This document contains no calculations or measurements, only machine-learned estimates of what each named method would give. Some random noise has been added.

If ML-predicted r2SCAN is used for the H_i defect at the ScAs (rock salt)/Si(001) interface (remark: an idealized interface), the resulting dopant segregation energy is -1.16 eV.
This section concerns the Pd_i defect sitting between the TaB2 (AlB2 type) film and the Si(001) surface (remark: an idealized interface), whose dopant segregation energy (best interface site relative to the semiconductor interior, negative if the interface is preferred) in ML-predicted r2SCAN is about -1.4 eV.
For an interface between Ta3Sn and Si(111) containing one Se atom in place of a host Si atom (remark: an idealized interface), the best-site segregation energy (interface minus semiconductor interior) at the ML-predicted r2SCAN level of theory is -1.9 eV.
Modelling the N-on-Si substitution placed at the amorphous SiO2-on-SiGe3(001) interface (remark: an idealized interface; a learned potential made the glass) with ML-predicted r2SCAN, one finds that the interfacial segregation energy (energy at the preferred interface site, taking the semiconductor interior as zero) is -1.35 eV.
Result for Al on SiGe(110) with an interstitial Fe atom at the interface (remark: an idealized interface), ML-predicted r2SCAN level, best-site segregation energy: about -2.5 eV.
In ML-predicted r2SCAN, the segregation energy (energy change on moving the dopant from inside the semiconductor to its most stable interface site) associated with the Cr_i defect at the interface between TiRu and Si(001) (remark: an idealized interface) is -2.2 eV.
In ML-predicted r2SCAN, the interfacial segregation energy associated with Sn at a site normally held by Si at the boundary between SiGe(001) and a film of Yb3Si5 (remark: an idealized interface) is -0.03 eV.
For a system consisting of the Re (hcp)/SiGe(110) interface with a single Pt interstitial (remark: an idealized interface), the ML-predicted r2SCAN best-site segregation energy is -2.55 eV.
Within ML-predicted r2SCAN, the dopant segregation energy for Sb on a host lattice site at the interface of SiGe(110) with an overlayer of NiSi (MnP type) (remark: an idealized interface) comes to -0.2 eV.
The segregation energy (minimum dopant energy over interface sites minus its energy within the semiconductor) for N substituting for Si at an interface site in the Pt/Si(110) stack (remark: an idealized interface), according to ML-predicted r2SCAN, is -2.8 eV.
Using ML-predicted r2SCAN, we find that the dopant segregation energy (positive if the dopant prefers the semiconductor interior to every interface site) for P on the Si sublattice at the boundary between Si(001) and a film of amorphous Ga0.7La0.3O1.5 (remark: an idealized interface; a learned potential made the glass) is -0.2 eV.
In the case of an interstitial B atom at the plane of contact between RhSi and Ge(110) (remark: an idealized interface), the interfacial dopant segregation energy from ML-predicted r2SCAN is -2.82 eV.
